Approximate values: calculated results with some random noise added.

The value we adopt for the approximate HSE06 migration barrier Em in the [0 1 0] direction of diffusion of the N(O)-V(O) complex in monoclinic hafnium(IV) oxide (singly negative) is 3.77 eV.
The entry for a defect pair of interstitial H and Si-site Ti in 4H-carborundum records the approximate HSE06 association energy (Fermi energy at mid-gap, > 0 is attractive) as 1.03 eV.
In approximate r2SCAN+rVV10, the unrelaxed work of separation W_sep associated with the 1L h-BN/Ag(110) interface is about 0.73 J m⁻².
Within approximate r2SCAN+rVV10 with HSE06 band edges, the conduction band offset of MoSeTe with respect to Mo₀.₅W₀.₅Se₂ for a bilayer with MoSeTe on top of Mo₀.₅W₀.₅Se₂ comes to 0.62 eV.
In the approximate HSE06 description of a defect pair of a B vacancy and B-site Si in cubic boron monoarsenide, the association energy (Fermi energy at mid-gap, > 0 is attractive) is about 1.21 eV.
The short answer is that the approximate r2SCAN upper bound to the energy barrier for migration in three dimensions for interstitial N diffusion in θ-aluminum(III) oxide (triply negative) is about 3.29 eV.
